Estimates, from a fitted model

Each compound, then its ML-estimated polycrystalline shear modulus [GPa]
CuPbO3 (R3c) 40.5
NbYRh 31.6
Sr4SiMoO8 (Cmmm) 58
YB2C1.8N0.2 (P4/mbm) 98
CdDyH 44.3
BaSbIr0.1Pt0.9 26.1
Y2GeB2O8 91
Ba0.92Ni4Sb11.28Sn0.72 41.7
Zr4AlC3 (P63/mmc) 118
Cs6CrP3 6.0
YN5 28.8
Re2BSeCl15 5.0
Fe0.94Ni0.06 72
Cs7Mg3Ca2F17 20.6
Na0.02Li0.98BGeO4 (I-4) 58
Y0.98Mg0.02CrS3 46.8
Sn2Br2O 10.4
BaSb4 15.6
Mn0.25Ti5.75AlSiC4 133
BeGe2 53
Zn3Si3Al2O12 88
Ge0.9975Al0.0025 49.2
Mn2GeSi2 92
SiAl2 35.4